trigonal Ba6RhPd in P-31c; ML-DFT-r2SCAN; ε_2^inter(2 eV): 10
monoclinic C16H14BrNO in P21; ML-r2SCAN+rVV10 shifted to the HSE06 gap; RI (long-wavelength limit): 1.8
RhSeF in P3m1; ML-r2SCAN+rVV10 and r2SCAN; averaged LO-phonon energy E_LO: 36 meV
AgGaTe2 in Pna21; ML-r2SCAN+rVV10 shifted to the HSE06 gap; refractive index n_c at 589 nm: 3.6
B22H26I2N2O2 in P-1; ML-r2SCAN+rVV10; C33: 20 GPa
MnFe4Si3 in Cmmm; ML-DFT-r2SCAN; resistivity–mean free path product along the best axis: 17 ×10⁻¹⁶ Ω m²
cubic Zr3V2N in P4132, neutral vanadium-site vacancy, vanadium chemical potential at its upper limit; ML-DFT-r2SCAN; unrelaxed E_form: 2.1 eV
triclinic La4Rh2Pd in P-1; ML-DFT-r2SCAN; total density of states (TDOS) at E_F: 0.7 per eV per atom
tetragonal MoPtCrRh in P4mm; ML-DFT-r2SCAN; cohesive energy E_c: 5.3 eV/atom
monoclinic Ag2MgSiSe3Te in Cm, Se-site vacancy, in the growth limit that most favours this defect; ML-r2SCAN with HSE06 band edges (remark: further charges may be stable); defect formation energy at the valence band maximum (q = -1): 2.9 eV
monoclinic RhTa4Zn in C2/m; ML-DFT-r2SCAN; maximum plasma frequency: 4.8 eV
cubic ZnZrP2 in Fm-3m; ML-DFT-r2SCAN; total density of states (TDOS) at E_F: 0.24 per eV per atom
Fr3Y2AuSb2 in R-3m; ML-r2SCAN+rVV10; average volume per atom: 40 Å3/atom
Ga2TeS4 in I4/m, at 300 K; ML-r2SCAN+rVV10; ρc_v: 1.6 MJ/(m³ K)
monoclinic Na3V3O8 in C2/m; ML-r2SCAN+U; magnetic energy difference ΔE = E_other − E_FM (lowest-energy other order): -3 meV per magnetic atom
orthorhombic H5C8N9 in Imm2, temperature: 300 K; ML-DFT-r2SCAN; ρc_v: 1.7 MJ/(m³ K)